Properties predicted by machine learning for known or invented materials (not simulated directly)

crystal  functional  remark  φ_Bp [eV]
La3In on GaN(000-1)  ML-r2SCAN with HSE06 band edges  this method failed a lab check  2.49
film of Hf3Rh5 on GaSb(110)  ML-r2SCAN with HSE06 band edges  this method failed a lab check  0.22
film of TiPt3 on Ge(110)  ML-r2SCAN with HSE06 band edges  this method failed a lab check  0.07
film of ScB12 on Si(100), with Te segregation  ML-r2SCAN with HSE06 band edges  this method failed a lab check  0.90
ScPd2Ga on c-BN(001)  ML-r2SCAN with HSE06 band edges  this method failed a lab check  2.65
film of Ta2Se on β-Ga2O3(100)  ML-r2SCAN with HSE06 band edges  this method failed a lab check  3.95
film of EuSi2 on Si(111)  ML-r2SCAN with HSE06 band edges  this method failed a lab check  0.58
YAg on diamond(001)  ML-r2SCAN with HSE06 band edges  this method failed a lab check  1.00
film of ErPt2 on In2AsP(001)  ML-r2SCAN with HSE06 band edges  this method failed a lab check; 4f levels left out  0.89
film of TiRh3 on InAs(110)  ML-r2SCAN with HSE06 band edges  this method failed a lab check  0.61
film of ZrOs on Si(100), with Mg segregation  ML-r2SCAN with HSE06 band edges  this method failed a lab check  0.82
film of ZrGa2 on GaN(10-10)  ML-r2SCAN with HSE06 band edges  this method failed a lab check  2.45
film of V3Sn on BAs(110)  ML-r2SCAN with HSE06 band edges  this method failed a lab check  0.41
film of YIr on 4H-SiC(0001)  ML-r2SCAN with HSE06 band edges  this method failed a lab check  1.80
Pt2Sn3 on Si(001), with segregated Pd  ML-r2SCAN with HSE06 band edges  this method failed a lab check  0.45
film of ScAs on diamond(100)  ML-r2SCAN with HSE06 band edges  this method failed a lab check  1.09
film of Ni2Ge on SiGe(100)  ML-r2SCAN with HSE06 band edges  this method failed a lab check  0.32
CrSi on Si(111)  ML-r2SCAN with HSE06 band edges  this method failed a lab check  0.60
film of CaAl2 on ZnO(0001)  ML-r2SCAN with HSE06 band edges  this method failed a lab check  3.04
film of PdGe on SiGe(110)  ML-r2SCAN with HSE06 band edges  this method failed a lab check  0.25
film of Ti3Sb on ZnO(10-10)  ML-r2SCAN with HSE06 band edges  this method failed a lab check  2.83
Ta2C on c-BN(001)  ML-r2SCAN with HSE06 band edges  this method failed a lab check  2.87
film of ScPd2Ga on GaN(10-10)  ML-r2SCAN with HSE06 band edges  this method failed a lab check  2.37
film of Nb3Ga on AlGaAs2(001)  ML-r2SCAN with HSE06 band edges  this method failed a lab check  0.88
Ti5Sn3 on AlN(10-10)  ML-r2SCAN with HSE06 band edges  this method failed a lab check  3.24
film of ScAs on ZnO(000-1)  ML-r2SCAN with HSE06 band edges  this method failed a lab check  2.30
film of Hf3Ge2 on CdSe(000-1)  ML-r2SCAN with HSE06 band edges  this method failed a lab check  1.31
film of La3Sn7 on Ge(110)  ML-r2SCAN with HSE06 band edges  this method failed a lab check  0.04
film of TiCr2 on AlGaN2(000-1)  ML-r2SCAN with HSE06 band edges  this method failed a lab check  2.94
film of ScRu on CdS(000-1)  ML-r2SCAN with HSE06 band edges  this method failed a lab check  2.02
film of ScB2 on BeTe(110)  ML-r2SCAN with HSE06 band edges  this method failed a lab check  0.89
VPt on InAlAs2(110)  ML-r2SCAN with HSE06 band edges  this method failed a lab check  0.80